Neural-network predictions:

With ML-r2SCAN+rVV10 with HSE06 band edges, we obtain for a niobium dopant on a tungsten site (NbW) in WMoS$_4$ (space group Amm2, No. 38) (remark: further charges may be stable) an acceptor ionization energy (0/-1) of 0.07 eV.
Calculations on a manganese dopant on an indium site (MnIn) in CdInPS (space group R3m, No. 160) with ML-HSE06 (remark: further charges may be stable) yield an acceptor ionization energy (0/-1) of 0.44 eV.
With ML-DD-RSH-CAM, we obtain for a hydrogen interstitial defect (H$_{i}$) in K$_3$NbSe$_4$ (space group Pnma, No. 62) (remark: further charges may be stable) an acceptor ionization energy (0/-1) of 2.41 eV.
Calculations on a nitrogen dopant on a sulfur site (NS) in Ag$_3$TaS$_4$ (space group P$\bar{4}$3m, No. 215) with ML-r2SCAN+rVV10 with HSE06 band edges (remark: further charges may be stable) yield an acceptor ionization energy (0/-1) of 0.80 eV.
With ML-HSE06, we obtain for a cobalt dopant on a tin site (CoSn) in tin(II) telluride (SnTe) (space group Pnma, No. 62) (remark: further charges may be stable) an acceptor ionization energy (0/-1) of 0.36 eV.
Calculations on a selenium vacancy (VSe) in K$_3$RbNi$_6$Se$_8$ (space group Pmc2$_1$, No. 26) with ML-HSE06 (remark: further charges may be stable) yield an acceptor ionization energy (0/-1) of 1.35 eV.
With ML-HSE06, we obtain for a nitrogen dopant on an oxygen site (NO) in zinc metasilicate (ZnSiO$_3$) (space group C2/c, No. 15) (remark: further charges may be stable) an acceptor ionization energy (0/-1) of 2.13 eV.
Calculations on a chromium dopant on a zirconium site (CrZr) in tetragonal zirconium dioxide with ML-r2SCAN with HSE06 band edges (remark: further charges may be stable) yield an acceptor ionization energy (0/-1) of 2.50 eV.
Calculations on a magnesium vacancy (VMg) in YMg$_9$Sc$_2$As$_3$P$_6$ (space group R3m, No. 160) with ML-r2SCAN+rVV10 with HSE06 band edges (remark: further charges may be stable) yield an acceptor ionization energy (0/-1) of 0.05 eV.
Calculations on a hydrogen interstitial defect (H$_{i}$) in La$_2$ZnO$_4$ (space group Cmce, No. 64) with ML-DD-RSH-CAM (remark: further charges may be stable) yield an acceptor ionization energy (0/-1) of 3.65 eV.
Calculations on a tin dopant on a germanium site (SnGe) in Dy$_2$YGe$_3$Te$_9$ (space group P2$_1$/c, No. 14) with ML-HSE06 (remark: further charges may be stable; 4f levels left out) yield an acceptor ionization energy (0/-1) of 0.99 eV.
With ML-r2SCAN+rVV10 with HSE06 band edges, we obtain for a magnesium dopant on a lanthanum site (MgLa) in La$_3$CuSiSe$_7$ (space group P6$_3$, No. 173) (remark: further charges may be stable) an acceptor ionization energy (0/-1) of 0.43 eV.
Calculations on Cu on La's site in La2CuTiSe5 (space group Cmc21) with ML-r2SCAN+rVV10 with HSE06 band edges (remark: further charges may be stable) yield an acceptor ionization energy (0/-1) of 0.33 eV.
With ML-DD-RSH-CAM, we obtain for a carbon dopant on an arsenic site (CAs) in ZnGa$_4$As$_4$S (space group R3m, No. 160) (remark: further charges may be stable) an acceptor ionization energy (0/-1) of 0.03 eV.
With ML-r2SCAN+rVV10 with HSE06 band edges, we obtain for a hafnium dopant on an indium site (HfIn) in AgZnInTe$_3$ (space group Cm, No. 8) (remark: further charges may be stable) an acceptor ionization energy (0/-1) of 1.17 eV.
Calculations on interstitial nitrogen (N$_{i}$) in Tb$_5$ScN$_6$ (space group C2/m, No. 12) with ML-HSE06 (remark: further charges may be stable; 4f levels left out) yield an acceptor ionization energy (0/-1) of 0.73 eV.